A fitted model's guesses for possibly hypothetical materials (not calculations):

| compound | method | remark | electron barrier [eV] |
|---|---|---|---|
| monolayer PtSe2 on HfSiS | ML-r2SCAN+rVV10 with HSE06 band edges | this method failed a lab check | 0.76 |
| monolayer Sb₂Te₃ in contact with Ti₂CCl₂ | ML-r2SCAN+rVV10 with HSE06 band edges | this method failed a lab check | 0.23 |
| monolayer SnO in contact with Hf (0001) | ML-r2SCAN+rVV10 with HSE06 band edges | this method failed a lab check | 1.60 |
| monolayer h-BN in contact with Mo (100) | ML-r2SCAN+rVV10 with HSE06 band edges | this method failed a lab check | 1.91 |
| monolayer PtSe₂ in contact with AuIn₂ (111) | ML-r2SCAN+rVV10 with HSE06 band edges | this method failed a lab check | 0.75 |
| monolayer GaSe in contact with TaS₂ | ML-r2SCAN+rVV10 with HSE06 band edges | this method failed a lab check | 2.45 |
| monolayer ZrS3 on Tl(0001) | ML-r2SCAN+rVV10 with HSE06 band edges | this method failed a lab check | 0.04 |
| monolayer α-In₂Se₃ (octahedral In down) in contact with Ir (111) | ML-r2SCAN+rVV10 with HSE06 band edges | this method failed a lab check | -0.28 |
| monolayer BiOBr in contact with 1T-TaS₂ | ML-r2SCAN+rVV10 with HSE06 band edges | this method failed a lab check | 0.42 |
| monolayer InSe in contact with TaN (110) | ML-r2SCAN+rVV10 with HSE06 band edges | this method failed a lab check | 0.99 |
| monolayer SnS in contact with Fe (110) | ML-r2SCAN+rVV10 with HSE06 band edges | this method failed a lab check | 0.95 |
| monolayer α-In₂Se₃ (octahedral In down) in contact with ZrTe₂ | ML-r2SCAN+rVV10 with HSE06 band edges | this method failed a lab check | -0.11 |
| monolayer BiOBr on PtTe | ML-r2SCAN+rVV10 with HSE06 band edges | this method failed a lab check | -0.04 |
| monolayer HfSe₂ in contact with VTe₂ | ML-r2SCAN+rVV10 with HSE06 band edges | this method failed a lab check | 0.27 |
| monolayer PbI₂ in contact with PdBi₂ | ML-r2SCAN+rVV10 with HSE06 band edges | this method failed a lab check | -0.31 |
| monolayer α-In₂Se₃ (tetrahedral In down) in contact with VS₂ | ML-r2SCAN+rVV10 with HSE06 band edges | this method failed a lab check | 1.28 |
| monolayer WS₂ in contact with In (101) | ML-r2SCAN+rVV10 with HSE06 band edges | this method failed a lab check | 0.35 |
| monolayer α-In₂Se₃ (tetrahedral In down) in contact with Al (100) | ML-r2SCAN+rVV10 with HSE06 band edges | this method failed a lab check | 0.33 |
| monolayer PtS₂ in contact with Pd (100) | ML-r2SCAN+rVV10 with HSE06 band edges | this method failed a lab check | 1.23 |
| monolayer InSe in contact with RhTe₂ | ML-r2SCAN+rVV10 with HSE06 band edges | this method failed a lab check | 0.86 |
| monolayer PdS₂ in contact with Sb (01-12) | ML-r2SCAN+rVV10 with HSE06 band edges | this method failed a lab check | 0.48 |
| monolayer α-In₂Se₃ (octahedral In down) in contact with Pd (110) | ML-r2SCAN+rVV10 with HSE06 band edges | this method failed a lab check | -0.22 |
| monolayer SnO in contact with PtTe | ML-r2SCAN+rVV10 with HSE06 band edges | this method failed a lab check | 2.38 |
| monolayer arsenene in contact with Ir (100) | ML-r2SCAN+rVV10 with HSE06 band edges | this method failed a lab check | 0.95 |